crystalline FeN on amorphous Al2O3 with 4.5 O/nm² between them | ML-r2SCAN meta-GGA (remark: a learned potential made the glass) | unrelaxed W_sep 2.41 J m-2
(21-31)-oriented Sc6 Te2 V1 surface (#189) | ML-r2SCAN meta-GGA | surface formation energy 1.03 J m-2
melt-quenched amorphous Ge41Sb23Se36 (at.%) | ML-r²SCAN+rVV10 (remark: a learned potential made the glass) | elastic modulus (E) 34.3 GPa
Cs1 La1 O12 P4 (#14) | ML-r²SCAN0 | clamped-ion dielectric permittivity ε(∞) 2.46
Na(100) (Im-3m)/ZrO2(100) (Pca21) junction | ML-r²SCAN+rVV10 (remark: this method failed a lab check) | work of interfacial separation 0.71 J m-2
Pd(001) on top of TiO2(001) (brookite type) | ML-r²SCAN+rVV10 (remark: this method failed a lab check) | work of separation (WoS) 1.34 J m-2
amorphous Si85Ba15 oxide | ML-r²SCAN+rVV10 (remark: a learned potential made the glass) | energy of formation from the elements -3.04 eV/atom
TaTe5MoPt (C2/m) | ML-r²SCAN+rVV10 | plasma energy 1.70 eV
Ag4HgSi2S7 (Cc), S vacancy, in the growth that favours it most | ML-r²SCAN with HSE06 band edges (remark: further charges may be stable) | defect formation energy at mid-gap 1.11 eV
NbZn3 on InGaP2(110) | ML-r²SCAN with HSE06 band edges (remark: this method failed a lab check) | electron Schottky barrier 0.80 eV
melt-quenched amorphous ZrO2–HfO2–Y2O3–TiO2 (33.3 mol% ZrO2, 32.2 mol% HfO2, 14.9 mol% Y2O3, 19.5 mol% TiO2) | ML-r²SCAN+rVV10 (remark: a learned potential made the glass) | energy of formation from the elements -3.70 eV/atom
R-3m KLaS2(10-14) on Ia-3 Gd2O3(110) | ML-r²SCAN+rVV10 with HSE06 band edges (remark: 4f levels left out) | valence band discontinuity ΔEv (positive if higher in KLaS2) 1.23 eV